Learned estimates of DFT results for possibly hypothetical materials (not simulated directly)

Compound; Symmetry; Theory; Isochoric specific heat at 298 K [J/(g K)]
Al1 Mo2 Nb2 Ti1; P6₃/mmc; ML-DFT (r2SCAN); 0.304
Ga2 O8 Se2 Sn1 Sr5; P1̄; ML-DFT (r2SCAN); 0.391
LaTh2Sb3Se3; R3; ML-DFT (r2SCAN); 0.185
Ag2 Mg1 Te4 Ti1; I4̄; ML-DFT (r2SCAN); 0.241
NiCrO4·H2O; C2/c; ML-DFT (r2SCAN); 0.721
As3 B3 In2 P2; Pmma; ML-DFT (r2SCAN); 0.360
Mn3(PO4)2; P21/c; ML-r2SCAN+U; 0.628
K2 O1; Fm3̄m; ML-r2SCAN+rVV10; 0.756
F2 O4 Tl1; Pca2₁; ML-r2SCAN+rVV10; 0.464
CoPtSi4; R-3m; ML-DFT (r2SCAN); 0.348
Cd3 O4 Zn1; Cmmm; ML-DFT (r2SCAN); 0.375
ScGa2FeSi; P-3m1; ML-DFT (r2SCAN); 0.427
Ba9 Fe6 O15 S1 Se2; P4/mmm; ML-DFT (r2SCAN); 0.358
As2 Cd3 Ga1 In1 S1 Se2; Cm; ML-r2SCAN+rVV10; 0.274
As1 Mg1 Sb1 Sn1; Cc; ML-r2SCAN+rVV10; 0.275
Ag4 S5 Te1; I4/m; ML-DFT (r2SCAN); 0.330
As2 F2 Ir2 O1 Sr2; I4/mmm; ML-DFT (r2SCAN); 0.266
Ca1 K2 Zn1; P4/nmm; ML-DFT (r2SCAN); 0.533
At2 Ca1 Cs2 I2; I4/mmm; ML-r2SCAN+rVV10; 0.180
AlZnSiGeO6; C2/c; ML-r2SCAN+U; 0.594
Ca4OSe3; P-43m; ML-DFT (r2SCAN); 0.446
SrY2Ge2O7F2; P-1; ML-DFT (r2SCAN); 0.485
Br6 U1 V1; P3̄1m; ML-r2SCAN+U+rVV10; 0.253
CuGeTe4; P2/m; ML-r2SCAN+rVV10; 0.227
S4 Si1 Tl4; Cc; ML-DFT (r2SCAN); 0.214
Bi3AuS5; C2/m; ML-r2SCAN+rVV10; 0.214
CsSbO(OH)4; P-1; ML-DFT (r2SCAN); 0.473
Ba2 C6 O27 Sr10; P1; ML-DFT (r2SCAN); 0.486
Al10Fe3Ge4Se9S17; P1; ML-DFT (r2SCAN); 0.477
Ba4 K1 O1 Sb3; I4/mcm; ML-r2SCAN+rVV10; 0.223
Ag2 Bi2 Ti1 Y1; Pmn2₁; ML-DFT (r2SCAN); 0.188
Ba1 Cd2 O3; Immm; ML-DFT (r2SCAN); 0.328